ML estimates for known or invented materials:

With ML-r2SCAN+rVV10, we obtain for Y2SiO5(−111) (X2 oxyorthosilicate type) with a CuAu(101) overlayer (remark: this method failed a lab check) an ideal work of separation of 0.9 J/m^2. With ML-r2SCAN+rVV10, we obtain for tetragonal SnTe4Zn2 (space group I-42m) a mean κ_lat at room temperature with no phonon–isotope scattering (r2SCAN phonon BTE) of 4 W/mK. Calculations on Pu3InGa2Ge2S8 (space group Cm) with ML-r2SCAN+rVV10 yield a hole effective mass m_h* of 4 m_e. Calculations on triclinic Cu3MoO6 (space group P-1) with ML-DFT-r2SCAN yield a low-frequency dielectric constant of 14. With ML-DFT-HSE06, we obtain for monoclinic O9Ta2Ti2 (space group C2/m) a predicted band gap of 3.9 eV. With ML-DFT-r2SCAN, we obtain for Re in contact with β-Ga2O3(-201) an interfacial energy σ of 2.0 J/m^2. With ML-r2SCAN+rVV10, we obtain for amorphous Zn42Ag34Te24 (remark: a learned potential made the glass) an elastic modulus of 49 GPa. With ML-DFT-HSE06, we obtain for cubic ordered Cd0.75Zn0.25Te (space group P-43m) a high-frequency relative permittivity of 7.2. Calculations on vacancy-mediated oxygen self-diffusion in orthorhombic Ba2Cu3O5 (space group Cmmm) (ion charge: -2, path: the easiest) with ML-HSE06 on a learned potential's paths yield a migration barrier of 1.0 eV. With an ML model of a dielectric-dependent hybrid + SOC, we obtain for BaHf0.75Ti0.25O3/BaSn0.5Ge0.5O3, strained to SrZrO3 (001) (remark: this method failed a lab check) a conduction band step from the first layer to the second layer of -2.5 eV. Calculations on SrAl2B28 (space group P1) with ML-DFT-r2SCAN yield an electron effective mass m* of 0.7 m_e. With ML-DFT-r2SCAN, we obtain for the (110) orthorhombic Mg2Mo surface (space group Pnma) a vacuum work function of 3.7 eV.